Neural-network predictions for materials that may not exist (not calculations):

With ML-r2SCAN+rVV10, we obtain for amorphous Zn₂₁Ge₃₆S₄₃ (remark: a learned potential made the glass) an elastic modulus (E) of 50.0 GPa.

With ML-r2SCAN+rVV10, we obtain for Rb₂PaBr₆ (space group C2/c) a modulus of rigidity of 6.9 GPa.

Calculations on a (1 0 3)-oriented Tl₂CuF₄ surface (space group I4/mmm) with ML-DFT (r2SCAN) yield an ionisation energy of 5.74 eV.

With ML-DFT (r2SCAN), we obtain for Bi₂TiO₅ (space group P1) (temp. 300 K) a lattice thermal conductivity without isotope scattering of 1.25 W/(m·K).

Calculations on PdPtSe4 (space group C2/m) with ML-r2SCAN+rVV10 yield an estimated E_gap of 0.00 eV.

With ML-r2SCAN+rVV10 with HSE06 band edges, we obtain for X₁-La₂SiO₅ (100) on cubic Lu₂Ti₂O₇ (110) a valence band discontinuity ΔEv (positive if higher in La₂SiO₅) of 0.16 eV.

With ML-DFT (r2SCAN), we obtain for a (0 0 1)-oriented ZnGeP₂ surface (space group I-42d) (from the bulk band edges) an ionisation energy of 5.53 eV.

With ML-DFT (r2SCAN), we obtain for a (1 0 1)-oriented NaCu₂SbS₄ surface (space group I-4) an E_surf of 0.29 J/m^2.